Estimated by a model fitted to DFT

| Crystal | Theory | Remark | Work of separation [J/m²] |
|---|---|---|---|
| Ru(0001) (P63/mmc) grown on MgCu2(100) (Fd-3m) | surrogate r2SCAN+rVV10 | - | 3.5 |
| PtCoO2(0001) (R-3m) grown on AgGaTe2(110) (I-42d) | surrogate r2SCAN+rVV10 | this method failed a lab check: work of separation | 3.1 |
| NdMg2(111) (Fd-3m) grown on Pm(0001) (P63/mmc) | surrogate r2SCAN+rVV10 | - | 2 |
| Ti5Si4(101) (P41212) grown on CuCrO2(1-102) (R-3m) | surrogate r2SCAN+rVV10 | this method failed a lab check: work of separation | 2.1 |
| Ca(111) on N-ended TaN(11−21) (ε-TaN structure) | surrogate r2SCAN+rVV10 | this method has passed no lab check, and failed one on pairs that react | 2.6 |
| W5Si3(101) (I4/mcm) grown on Nb2O5(100) (C2/c) | surrogate r2SCAN+rVV10 | this method failed a lab check: work of separation | 2.1 |
| film of Ir(001) on Hf-terminated HfB2(0001) | surrogate r2SCAN+rVV10 | this method has passed no lab check, and failed one on pairs that react | 7.1 |
| film of Rh(001) on Sn-terminated SrSnO3(010) | surrogate r2SCAN+rVV10 | this method failed a lab check: a work of adhesion's change between two substrates | 2.3 |
| I4/mcm V5Si3(101) on P63/mmc Zn(10-10) | surrogate r2SCAN+rVV10 | - | 2.9 |
| film of Y(0001) on TiAl-terminated Ti3AlC(001) | surrogate r2SCAN+rVV10 | this method has passed no lab check, and failed one on pairs that react | 2.5 |
| Ba2PCl(0001) (R-3m) grown on Na2HgO2(001) (I4/mmm) | surrogate r2SCAN+rVV10 | - | 0.1 |
| Zn(10-10) (P63/mmc) grown on PbSb2O6(11-20) (P-31m) | surrogate r2SCAN+rVV10 | this method failed a lab check: work of separation | 1.4 |